Estimates for ideal, clean interfaces

Cu3Al(100) on CrB(111)
functional: ML-r2SCAN+rVV10
work of separation: 3.25 J/m^2

Pm-3m TiIr3(111) on Pnnm NiSb2(101)
functional: ML-r2SCAN+rVV10
work of separation: 2.65 J/m^2

NiGe(011) on Hf2Si(101)
functional: ML-r2SCAN+rVV10
work of separation: 3.12 J/m^2

Cmcm TiSi2(021) on R-3m LaCuO2(01-12)
functional: ML-r2SCAN+rVV10
remark: this method failed a lab check: work of separation
work of separation: 1.44 J/m^2

Fm-3m CsF(110) on Imma Zn2SnO4(001) [spinel (100)]
functional: ML-r2SCAN+rVV10
work of separation: 1.28 J/m^2

Sn(100)/C40-structured VSi2(0001) stack
functional: ML-r2SCAN+rVV10
remark: this method has passed no lab check, and failed one on pairs that react
work of separation: 1.67 J/m^2

P4/mmm FePt(101) on P6/mmm LaZn5(0001)
functional: ML-r2SCAN+rVV10
work of separation: 3.58 J/m^2

MoN(10-10) on BiSe2(100)
functional: ML-r2SCAN+rVV10
remark: this method failed a lab check: work of separation
work of separation: 1.73 J/m^2

Al(111) on trigonal SiO2(10-10)
functional: ML-r2SCAN+rVV10
remark: this method failed a lab check: work of separation
work of separation: 2.41 J/m^2

TcP3(100) on ScNbO4(010)
functional: ML-r2SCAN+rVV10
work of separation: 0.71 J/m^2

HgPo(110) on BeS(110)
functional: ML-r2SCAN+rVV10
remark: this method failed a lab check: work of separation
work of separation: 0.3 J/m^2

R-3m LiPb(11-20) on P3121 GeO2(10-11)
functional: ML-r2SCAN+rVV10
remark: this method failed a lab check: work of separation
work of separation: 1.87 J/m^2

TaIr3(110) on TiTe2(0001)
functional: ML-r2SCAN+rVV10
work of separation: 1.96 J/m^2

Cu(100) on Pb2OClF(010)
functional: ML-r2SCAN+rVV10
remark: this method failed a lab check: work of separation
work of separation: 0.62 J/m^2

Tc(0001) on YNi2(111)
functional: ML-r2SCAN+rVV10
work of separation: 3.58 J/m^2

CsPbCl3(100) on Na2S(111)
functional: ML-r2SCAN+rVV10
work of separation: 0.46 J/m^2